Surrogate-model predictions for known or invented materials.

The (001) face of Sc5Hg2B8 (scandium mercury boride) (#71) was studied in ML-DFT (r2SCAN), where its E_ad of O using r²SCAN equals 0.3 eV.

The (110) face of Hf2Ta3Ti9N10 (hafnium tantalum titanium nitride) (#123) was studied in an ML model of the study of adsorption in HSE06 (starting from r2SCAN's structures), where its HSE06 adsorption energy of H equals -1.0 eV.

Within ML-DFT (r2SCAN), the (0001) face of InSmO3 (indium samarium oxide) (#167) is found to have an E_ad of F using r²SCAN of 0.4 eV.

Within ML-DFT (r2SCAN), an intermetallic Fe2CuZn(001) slab (#35) is found to have a r2SCAN-calculated adsorption energy E_ads for H2O of -0.4 eV.

Within ML-RPBE, the (10-10) face of Fe5Ga3C (iron gallium carbide) (#193) is found to have a ΔE_C (RPBE) of 2.3 eV.

Within ML-DFT (r2SCAN), the (001) surface of TiAg2Si (Pmm2) is found to have a r2SCAN-calculated adsorption energy E_ads for OH of 0.0 eV.

Within ML-RPBE, an intermetallic ZnAuSn2(001) slab (#55) is found to have a ΔE_N (RPBE) of 1.4 eV.

The (01-18) face of Tb6SnSe8 (terbium tin selenide) (#166) was studied in ML-DFT (r2SCAN), where its E_ad of H using r²SCAN equals -0.1 eV.

Within ML-RPBE, the (131) face of TaMoTe3 (tantalum molybdenum telluride) (#63) is found to have a ΔE_ads(CO) at the RPBE level of -1.0 eV.

Within ML-DFT (r2SCAN), a NbO4BFH(001) slab (#2) is found to have a r2SCAN-calculated adsorption energy E_ads for H2O of -0.8 eV.

The (110) surface of In2GeTe (I-42d) was studied in ML-RPBE, where its ΔE_H (RPBE) equals 0.3 eV.

Within ML-RPBE, an intermetallic Rh3Al2(001) slab (#2) is found to have a ΔE_H (RPBE) of -0.3 eV.